Surrogate-model predictions

Crystal, Symmetry, Case, Theory, Remark, Result
zinc-blende GaAs, F-43m, Zn on Ga's site next to interstitial Fe, estimated HSE06, shallow levels aren't counted, transition level above valence band (0/-1) 1.14 eV
4H-SiC, P63mc, C on Si's site next to Ti on Si's site, ML-estimated HSE06, -, binding energy (positive if they attract) (C_Si(0) + Ti_Si(-1) → C_Si–Ti_Si(-1)) 0.26 eV
silicon (Si), -, Ag_{Si}-Cr_{i} pair, surrogate HSE06, -, binding energy (positive if they attract) (between neutral defects) 1.76 eV
gallium(III) nitride (GaN), -, O_{N}-Sr_{Ga} pair, ML-HSE06, -, binding energy (positive if they attract) (Fermi level at the valence band's top) 0.61 eV
zinc-blende ZnS, F-43m, N on S's site next to P on S's site, ML-HSE06, shallow levels aren't counted, transition level above valence band (+1/0) 0.23 eV
baddeleyite-type hafnium dioxide, -, Al_{Hf}-B_{Hf} pair, ML-estimated HSE06, -, binding energy (positive if they attract) (between neutral defects) 1.5 eV
Al2O3, R-3c, "Si migration by the interstitial mechanism, corundum, charge +2", ML-estimated r2SCAN, -, migration barrier 2.64 eV
tetragonal zirconium oxide, "P42/nmc, tetragonal", "diffusion of Zr-site Lu via Zr vacancies, q = -5", estimated HSE06, -, migration barrier 3.2 eV
wurtzite AlN, P63mc, Hf on Al's site next to P on Al's site, ML-estimated HSE06, -, binding energy (positive if they attract) (Hf_Al(0) + P_Al(-2) → Hf_Al–P_Al(-2)) 1.66 eV
germanium (Ge), -, P_{Ge}-K_{i} pair, ML-HSE06, -, binding energy (positive if they attract) (between neutral defects) 0.13 eV
indium(III) phosphide (InP), -, Co_{i}-N_{i} pair, estimated HSE06, -, binding energy (positive if they attract) (between neutral defects) 1.43 eV
β-gallia, -, Hf_{Ga}-Y_{Ga} pair, ML-estimated HSE06, -, binding energy (positive if they attract) (Fermi level at the conduction band's bottom) 0.07 eV
tetragonal stannous oxide, "P4/nmm, tetragonal", "N_{i} diffusion, q = +1", ML-r2SCAN, -, migration barrier 1.25 eV
rutile germanium oxide, "P42/mnm, tetragonal", "diffusion of Ge-site Be via Ge vacancies, q = -6", ML-estimated HSE06, -, migration barrier 2.22 eV
zincblende boron nitride, -, Ba_{B}-Cl_{N} pair, ML-estimated HSE06, -, binding energy (positive if they attract) (between neutral defects) 4.94 eV
β-Si3N4, P63/m, Ga on N's site next to Sb on Si's site, ML-predicted HSE06, -, binding energy (positive if they attract) (Ga_N(-1) + Sb_Si(-1) → Ga_N–Sb_Si(-2)) 1.09 eV
C-type scandium(III) oxide, -, Se_{O}-Si_{Sc} pair, surrogate HSE06, shallow levels aren't counted, transition level above valence band (+1/-1) 5 eV
rutile titania, "P42/mnm, tetragonal", "Sb_{i} diffusion, q = +3", estimated r2SCAN, -, migration barrier 1.46 eV
IGZO (InGaZnO4), "P2/m, monoclinic", "Br_{O}-Mg_{Zn} pair, an ordered alloy", surrogate HSE06, shallow levels aren't counted, transition level above valence band (+2/+1) 0.16 eV
YOF, R-3m, "Pd migration by the interstitial mechanism, rhombohedral, charge +2", ML-HSE06, -, migration barrier 2.05 eV
Si2N2O, Cmc21, Te on N's site next to Zn on Si's site, ML-predicted HSE06, -, binding energy (positive if they attract) (Fermi level at mid-gap) 2.3 eV
fluorite-type nickel disilicide, "Fm-3m, cubic", diffusion of Si-site Ru via Si vacancies, ML-predicted r2SCAN, -, migration barrier 2.05 eV
diamond (carbon), -, Ni_{C}-C_{i} pair, ML-predicted HSE06, shallow levels aren't counted, transition level above valence band (-1/-2) 4.1 eV
rutile stannic oxide, "P42/mnm, tetragonal", Ti_{Sn}-Y_{Sn} pair, ML-HSE06, -, binding energy (positive if they attract) (Ti_Sn(0) + Y_Sn(0) → Ti_Sn–Y_Sn(0)) 0.58 eV